Estimates for ideal, clean interfaces

F-43m LuNiSb (100)/Fm-3m sodium bromide (100) interface by ML-predicted r²SCAN+rVV10 => work of interfacial separation 0.9 J m⁻²
Fm-3m titanium nitride (100)/F-43m titanium cobalt antimonide (100) interface by ML-predicted r²SCAN+rVV10 (remark: this method failed a lab check: work of separation) => work of interfacial separation 2.07 J m⁻²
P-31m ditantalum nitride (0001)/Pmmn copper monotelluride (001) interface by ML-predicted r²SCAN+rVV10 => work of interfacial separation 2.07 J m⁻²
R-3 La<sub>4</sub>Ti<sub>3</sub>O<sub>12</sub> (10-14)/I4<sub>1</sub>/a barium tungstate (001) interface by ML-predicted r²SCAN+rVV10 => work of interfacial separation 0.93 J m⁻²
Pm-3m TbZn (110)/I4/mmm KAgO (101) interface by ML-predicted r²SCAN+rVV10 (remark: this method failed a lab check: work of separation) => work of interfacial separation 1.19 J m⁻²
Fd-3m ScNi<sub>2</sub> (100)/P6/mmm yttrium disilicide (11-20) interface by ML-predicted r²SCAN+rVV10 => work of interfacial separation 2.94 J m⁻²
Pm-3m Ti<sub>3</sub>InN (100)/Fm-3m terbium arsenide (100) interface by ML-predicted r²SCAN+rVV10 => work of interfacial separation 2.77 J m⁻²
Fm-3m ThN(111) on I4/mcm Pt3Ge(101) by ML-predicted r²SCAN+rVV10 => work of interfacial separation 4.48 J m⁻²
P4132 Nb3Al2C(110) on P42/mmc PtS(101) by ML-predicted r²SCAN+rVV10 (remark: this method failed a lab check: work of separation) => work of interfacial separation 3.4 J m⁻²
Pna2<sub>1</sub> magnesium germanium nitride (010)/I4<sub>1</sub>/a CaZnF<sub>4</sub> (001) interface by ML-predicted r²SCAN+rVV10 => work of interfacial separation 2.11 J m⁻²
Fm-3m aluminum (110)/I4/m CsAgO (110) interface by ML-predicted r²SCAN+rVV10 (remark: this method failed a lab check: work of separation) => work of interfacial separation 0.78 J m⁻²
Al-terminated Ti<sub>2</sub>AlN (0001) (211 MAX structure)/magnesium (0001) interface by ML-predicted r²SCAN+rVV10 (remark: this method has passed no lab check, and failed one on pairs that react) => work of separation (WoS) 1.55 J m⁻²
Fm-3m terbium arsenide (100)/Pm-3m lanthanum aluminate (110) interface by ML-predicted r²SCAN+rVV10 (remark: this method failed a lab check: work of separation) => work of interfacial separation 0.94 J m⁻²
Cmc2<sub>1</sub> strontium bismuth tantalate (100)/Fd-3m silicon (110) interface by ML-predicted r²SCAN+rVV10 => work of interfacial separation 2.29 J m⁻²
Fm-3m Co<sub>2</sub>MnGe (111)/P6<sub>3</sub>/mmc tungsten diboride (0001) interface by ML-predicted r²SCAN+rVV10 => work of interfacial separation 5.2 J m⁻²
P4/nmm TaMoN(001) on Im-3m Mo(110) by ML-predicted r²SCAN+rVV10 => work of interfacial separation 3.27 J m⁻²
P6<sub>3</sub>/mmc scandium monotelluride (10-10)/P6<sub>3</sub>/mcm Zr<sub>5</sub>Si<sub>3</sub> (0001) interface by ML-predicted r²SCAN+rVV10 => work of interfacial separation 1.44 J m⁻²
Pmmn Cu<sub>3</sub>Al (021)/Pm-3m Ti<sub>3</sub>AlC (100) interface by ML-predicted r²SCAN+rVV10 => work of interfacial separation 3.03 J m⁻²
Pnma distrontium germanide (100)/R-3c aluminum fluoride (01-12) interface by ML-predicted r²SCAN+rVV10 => work of interfacial separation 0.69 J m⁻²
R-3m Bi<sub>4</sub>Se<sub>3</sub> (0001)/P6<sub>3</sub>mc Ru<sub>7</sub>B<sub>3</sub> (0001) interface by ML-predicted r²SCAN+rVV10 => work of interfacial separation 2.62 J m⁻²
I4/mmm TaNi<sub>2</sub> (001)/R-3m Bi<sub>3</sub>Se<sub>4</sub> (0001) interface by ML-predicted r²SCAN+rVV10 => work of interfacial separation 2.26 J m⁻²
I-4 Ti<sub>3</sub>Ge (101)/P6/mmm aluminum diboride (0001) interface by ML-predicted r²SCAN+rVV10 => work of interfacial separation 4.69 J m⁻²
Fm-3m copper (110)/Pm-3m ScPd<sub>3</sub> (110) interface by ML-predicted r²SCAN+rVV10 => work of interfacial separation 3.41 J m⁻²
P6<sub>3</sub>/mmc cobalt (0001)/I-42d copper aluminum disulfide (110) interface by ML-predicted r²SCAN+rVV10 (remark: this method failed a lab check: work of separation) => work of interfacial separation 1.64 J m⁻²
Pnnm Ti<sub>2</sub>Se (010)/Pnma strontium yttrium oxide (100) interface by ML-predicted r²SCAN+rVV10 (remark: this method failed a lab check: work of separation) => work of interfacial separation 1.67 J m⁻²
Pmn2<sub>1</sub> tungsten ditelluride (001)/Pm-3m thallium bromide (110) interface by ML-predicted r²SCAN+rVV10 (remark: this method failed a lab check: work of separation) => work of interfacial separation 0.28 J m⁻²
Fm-3m nickel disilicide (111)/Fm-3m neodymium monotelluride (100) interface by ML-predicted r²SCAN+rVV10 => work of interfacial separation 1.56 J m⁻²
I4/mmm VNi<sub>3</sub> (112)/Pnma platinum silicide (101) interface by ML-predicted r²SCAN+rVV10 => work of interfacial separation 3.87 J m⁻²
R-3m RbSmS<sub>2</sub> (10-14)/Pnma tin selenide (100) interface by ML-predicted r²SCAN+rVV10 => work of interfacial separation 0.51 J m⁻²
dimolybdenum nitride (100) (anti-anatase structure)/nickel (001) interface by ML-predicted r²SCAN+rVV10 (remark: this method has passed no lab check, and failed one on pairs that react) => work of separation (WoS) 3.86 J m⁻²
Pbam Ti9Se2(010) on P4/nmm LaOF(100) by ML-predicted r²SCAN+rVV10 (remark: this method failed a lab check: work of separation) => work of interfacial separation 1.36 J m⁻²
Fm-3m aluminum (100)/P6<sub>3</sub>/mcm Sc<sub>5</sub>Si<sub>3</sub> (0001) interface by ML-predicted r²SCAN+rVV10 => work of interfacial separation 2.46 J m⁻²